These calculated values have been blurred a little, so none is exact.

Property: migration barrier (in all three dimensions); system: Ta diffusing interstitially in BAs (F-43m, No. 216, zinc-blende, neutral charge state, unpaired electrons: 1); approximate DFT (r2SCAN) value: about 3.70 eV.
Within approximate DFT (r2SCAN), the migration barrier (in all three dimensions) for W diffusing interstitially in Cu2O (Pn-3m, No. 224, cuprite, 2+ charge state) (remark: At the lowest form or the saddle a carrier is only weakly bound, and spreads over much of the supercell; The lowest form's or the saddle's largest moves, in the smaller cell and then in HSE06, add up to over 0.8 Å, so HSE06's value is less sure) comes to 1.38 eV.
According to approximate hybrid DFT (HSE06), the migration barrier (along [0 1 0]) for vanadium diffusing interstitially in Al2O3 (C2/m, No. 12, θ-phase, 3+ charge state, unpaired electrons: 2) equals about 1.3 eV.
The approximate hybrid DFT (HSE06) prediction for the migration barrier (within the (0 0 1) plane) of Sb migration by the interstitial mechanism in YOF (R-3m, rhombohedral, charge -1) (remark: In r2SCAN the search met a form with two or more host atoms on other elements' sites, 1.8 eV under the path's top) is about 2.05 eV.
This section concerns Ti migration by the interstitial mechanism in BAs (F-43m, zinc-blende, charge 0, unpaired electrons: 2), whose migration barrier (in all three dimensions) in approximate DFT (r2SCAN) is 3.0 eV.
Here the migration barrier (in all three dimensions) for the In–vacancy pair moving on the Sn sublattice in SnO2 (P4_2/mnm, No. 136, rutile, 5- charge state) (remark: r2SCAN's barrier changed by -0.46 eV from the smaller supercell to the larger, so it may not be converged in the cell's size; The guest and the vacancy have formal charges of one sign, so they may repel, and be kept together only by the definition) is given by approximate hybrid DFT (HSE06) as 2.0 eV.
The short answer is that the approximate DFT (r2SCAN) migration barrier (in all three dimensions) for Zn migration by the vacancy mechanism in Nb (Im-3m, bcc, on Nb's site, paired with a vacancy of Nb) is about 0.1 eV.
Evaluating the migration barrier (within the (1 0 0) plane) for Ga diffusing interstitially in ZrO2 (P2_1/c, No. 14, monoclinic, 3+ charge state) with approximate DFT (r2SCAN) gives 2.29 eV.
Next is Ca migration by the interstitial mechanism in Al2O3 (R-3c, corundum, charge +2), where approximate DFT (r2SCAN) puts the migration barrier (in all three dimensions) at about 2.81 eV.
[approximate hybrid DFT (HSE06)] The migration barrier (in all three dimensions) for O diffusing interstitially in CdTe (F-43m, No. 216, zinc-blende, neutral charge state) is 1.0 eV.
According to approximate hybrid DFT (HSE06), the migration barrier (in all three dimensions) for Br diffusing interstitially in Sc2O3 (Ia-3, No. 206, bixbyite, 1+ charge state) equals 1.46 eV.
